About these data: all values are estimated by a machine-learned model of the named method and are neither calculated nor measured. Some random noise has been added.

For the work of adhesion (energy per area to part the interface into relaxed surfaces, leaving the impurity where the energy is lower) for an overlayer of Mo(110) on ZrN(110) (rock salt structure) with 0.25 ML of N at the buried interface (remark: not checked against measurements), the surrogate r2SCAN value is 2.92 J/m2.
The surrogate r2SCAN result for the relaxed work of separation of the Ru(0001)/LiTaO3(10-10) (lithium niobate structure) boundary decorated with 1.3e15 C atoms per square centimetre (remark: not checked against measurements) is about 0.8 J/m2.
For a system consisting of the interface between Pd(001) and ZnO(10-10) (wurtzite structure) containing an amount of Cl equivalent to 0.27 ML (remark: not checked against measurements), the surrogate r2SCAN work of separation is 0.13 J/m2.
The impurity-modified work of separation that surrogate r2SCAN assigns to Ir(111) on ZnO(10-10) (wurtzite structure) with Cr at 11.9 atoms per nm² where the two meet (remark: not checked against measurements) is 2.6 J/m2.
The entry for Ir(111) in contact with YF3(111) (β-YF3 structure) across an interface containing 8.4e14 H atoms per square centimetre (remark: this method failed a lab check: a work of adhesion's change between two substrates) records the surrogate r2SCAN+rVV10 relaxed separation energy per unit area as about 0.4 J/m².
At the surrogate r2SCAN level, the work of separation after relaxation for the TiAl(101)/Ti-ended Ti5Si3(10-11) (Mn5Si3 structure) junction incorporating Cl impurities at 5.7e14 cm⁻² (remark: not checked against measurements) is 0.7 J/m².
With surrogate r2SCAN+rVV10, the relaxed separation work (lower of the values for leaving the impurity on the film or on the substrate) for TiN(001) bonded to Al-ended Ti2AlC(0001) (211 MAX structure) with a sheet density of 1.1e15 S atoms per cm² in between (remark: this method has passed no lab check, and failed one on pairs that react) is about 1.2 J/m².
Surrogate r2SCAN+rVV10 relaxed separation work for N-ended TaN(10-12) (tungsten carbide structure) coated with NiAl(110), with an amount of Cl equivalent to 0.42 ML at the boundary (remark: this method has passed no lab check, and failed one on pairs that react): about 0.76 J/m².
Surrogate r2SCAN | Cr(110) on Si3N4(10-10) (β-silicon nitride structure) with O at an areal density of 7.3 nm^-2 between them (remark: not checked against measurements) | interfacial work of separation | about 1.77 J/m2
For the relaxed separation energy per unit area for Sb(0001) deposited over an amount of F equivalent to 1.86 ML on S-ended 211 MAX-type Ti2SC(0001) (remark: not checked against measurements), the surrogate r2SCAN value is 0.2 J/m2.
